These calculated values have been blurred a little, so none is exact.

The approximate HSE functional places the binding energy Eb (neutral defects, isolated defects minus complex) for a tin–nitrogen defect pair (SnC–NC) in diamond (C) at 1.82 eV.
The binding energy Eb (neutral defects, isolated defects minus complex) that approximate HSE assigns to a tellurium–copper defect pair (TeAs–CuGa) in GaAs (gallium arsenide) is about 1.97 eV.
Note on a zinc–aluminum defect pair (ZnGa–AlGa) in monoclinic InGaZnO₄ (indium gallium zinc oxide) (P2/m, ordered alloy structure): (−1/0) acceptor level above the valence band with approximate r²SCAN is about 0.87 eV.
Our approximate r²SCAN estimate of the peak energy of the highest guest-atom jump for diffusion of gallium-site yttrium via gallium vacancies in GaN (gallium nitride) (charge state -3) is 0.5 eV.
In the approximate HSE description of a tin–scandium defect pair (SnHf–ScHf) in monoclinic HfO₂, the metastable (−2/−1) double acceptor level above the valence band is 4.95 eV.
Note that the approximate r2SCAN (VASP, relaxed) segregation energy relative to the bulk for boron replacing silicon at site 4 (surrounded by 2 Ni and 2 Si) in atomic plane 1 of sample 4 of an amorphous Ni₀.₅₀Si₀.₅₀ contact on silicon is 0.51 eV.
For diffusion of hafnium-site magnesium via hafnium vacancies in monoclinic HfO₂ (hafnium oxide) (P2₁/c, monoclinic, charge state -6) (remark: The guest and the vacancy have formal charges of one sign, so they may repel, and be kept together only by the definition), the approximate HSE barrier to migration in the [0 0 1] direction is 2.4 eV.
